Task: estimate the ML-r2SCAN+rVV10 result for P6/mmm ScB2(0001) on P4/mmm MnPt(101) (remark: this method failed a lab check).
Answer: work of separation 4.32 J m⁻²

Task: estimate the ML-r2SCAN+rVV10 result for Fm3̄m HfC(100) deposited on F4̄3m ZnSe(110) (remark: this method failed a lab check).
Answer: work of separation 0.67 J m⁻²

Q: What does ML-r2SCAN+rVV10 give for Cmcm Y3Ge4(001) on P21/c Co2Al9(001) (remark: this method failed a lab check)?
A: The work of separation is 2.38 J m⁻².

Task: estimate the ML-r2SCAN+rVV10 result for Amm2 KNbO₃(100) deposited on P4̄m2 Ga₂AsP(100) [zincblende (110)] (remark: this method failed a lab check).
Answer: work of separation 0.68 J m⁻²

Task: estimate the ML-r2SCAN+rVV10 result for Fm3̄m SrF₂(110) deposited on Pmn2₁ Te₂SO₇(010), coincidence cell 2 (remark: this method failed a lab check).
Answer: work of separation 0.17 J m⁻²

Q: What does ML-r2SCAN+rVV10 give for Pm3̄m K₃AuO(110) deposited on Pnma SrZrO₃(001) (remark: this method failed a lab check)?
A: The work of separation is 0.78 J m⁻².

Task: estimate the ML-r2SCAN+rVV10 result for I4₁/amd MoB(001) deposited on P6₃/mcm Hf₅Si₃(0001) (remark: this method failed a lab check).
Answer: work of separation 4.17 J m⁻²

Q: What does ML-r2SCAN+rVV10 give for I4̄2d ZnGeP₂(101) deposited on P4/nmm PbBrF(001), coincidence cell 2 (remark: this method failed a lab check)?
A: The work of separation is 0.26 J m⁻².

Task: estimate the ML-r2SCAN+rVV10 result for Fm-3m SrCl2(110) on P-3m1 BaMg2Sb2(0001) (remark: this method failed a lab check).
Answer: work of separation 0.53 J m⁻²

Task: estimate the ML-r2SCAN+rVV10 result for Fd-3m Fe3O4(111) on Cmc21 Bi2GeO5(110) (remark: this method failed a lab check).
Answer: work of separation 1.57 J m⁻²

Q: What does ML-r2SCAN+rVV10 give for Cmcm Nb₂B₃(010) deposited on I4̄3d Y₂C₃(110), coincidence cell 2 (remark: this method failed a lab check)?
A: The work of separation is 3.05 J m⁻².

Q: What does ML-r2SCAN+rVV10 give for Im-3m Cr(100) on Pm-3n V3Si(100) (remark: this method failed a lab check)?
A: The work of separation is 4.04 J m⁻².

Task: estimate the ML-r2SCAN+rVV10 result for C2/m Gd₃BiO₃(100) deposited on P3̄m1 SnS₂(0001) (remark: this method failed a lab check).
Answer: work of separation 1.26 J m⁻²

Q: What does ML-r2SCAN+rVV10 give for Fd3̄m ZnAl₂S₄(110) deposited on F4̄3m TiCoSb(110) (remark: this method failed a lab check)?
A: The work of separation is 1.30 J m⁻².

Q: What does ML-r2SCAN+rVV10 give for Fd-3m PrPt2(111) on Pnma CaZrO3(100), fit 2 (remark: this method failed a lab check)?
A: The work of separation is 1.88 J m⁻².

Q: What does ML-r2SCAN+rVV10 give for P6₃/mmc Mg(0001) deposited on Fm3̄m RbBr(100) (remark: this method failed a lab check)?
A: The work of separation is 0.21 J m⁻².

Q: What does ML-r2SCAN+rVV10 give for I4/mcm CuAl₂(110) deposited on R3̄m B₆As(101̄1) (remark: this method failed a lab check)?
A: The work of separation is 2.68 J m⁻².

Q: What does ML-r2SCAN+rVV10 give for Pm-3m CuAu3(110) on Imma Ca3GeO(121) (remark: this method failed a lab check)?
A: The work of separation is 2.36 J m⁻².

Task: estimate the ML-r2SCAN+rVV10 result for Fm3̄m HoTe(100) deposited on Fm3̄m ScAs(100) (remark: this method failed a lab check).
Answer: work of separation 0.95 J m⁻²

Task: estimate the ML-r2SCAN+rVV10 result for P3₂21 SiO₂(101̄0) deposited on Fm3̄m Co(110) (remark: this method failed a lab check).
Answer: work of separation 2.82 J m⁻²

Task: estimate the ML-r2SCAN+rVV10 result for Fm3̄m Pb(111) deposited on Pm3̄m Ca₃SnO(100) (remark: this method failed a lab check).
Answer: work of separation 0.97 J m⁻²

Task: estimate the ML-r2SCAN+rVV10 result for I4₁/a CaWO₄(001) deposited on R3̄c AlF₃(0001), coincidence cell 2 (remark: this method failed a lab check).
Answer: work of separation 1.33 J m⁻²

Task: estimate the ML-r2SCAN+rVV10 result for Amm2 La₄O₄Se₃(110) deposited on P6₃/mmc Mg(101̄1) (remark: this method failed a lab check).
Answer: work of separation 1.36 J m⁻²

Q: What does ML-r2SCAN+rVV10 give for Fm3̄m La(111) deposited on P6₃mc AlN(112̄0) (remark: this method failed a lab check)?
A: The work of separation is 2.16 J m⁻².

Q: What does ML-r2SCAN+rVV10 give for P42/mnm RuO2(110) on Fm-3m NiSi2(111) (remark: this method failed a lab check)?
A: The work of separation is 2.72 J m⁻².

Q: What does ML-r2SCAN+rVV10 give for Fm3̄m Na₂S(111) deposited on I4̄2m Cu₂WS₄(001) (remark: this method failed a lab check)?
A: The work of separation is 0.24 J m⁻².

Task: estimate the ML-r2SCAN+rVV10 result for Pm3̄m HfRu(110) deposited on Fm3̄m Au(110), coincidence cell 3 (remark: this method failed a lab check).
Answer: work of separation 3.60 J m⁻²

Q: What does ML-r2SCAN+rVV10 give for P4/mmm NbRu(101) deposited on P6₃/mmc Pt₂B(0001), coincidence cell 2 (remark: this method failed a lab check)?
A: The work of separation is 4.46 J m⁻².

Q: What does ML-r2SCAN+rVV10 give for R3c ZnSnO₃(112̄0) deposited on I4₁/amd ScVO₄(101) (remark: this method failed a lab check)?
A: The work of separation is 1.32 J m⁻².

Task: estimate the ML-r2SCAN+rVV10 result for Pa3̄ PdAs₂(110) deposited on P3̄m1 Ge₂Sb₂Te₅(0001) (remark: this method failed a lab check).
Answer: work of separation 0.55 J m⁻²

Q: What does ML-r2SCAN+rVV10 give for P4/mmm NbIr(100) on Pnma Ca3SiO(110) (remark: this method failed a lab check)?
A: The work of separation is 2.48 J m⁻².

Q: What does ML-r2SCAN+rVV10 give for P3̄m1 Ba₃MgNb₂O₉(101̄2) deposited on P6₃/mmc AgCoO₂(101̄0) (remark: this method failed a lab check)?
A: The work of separation is 1.10 J m⁻².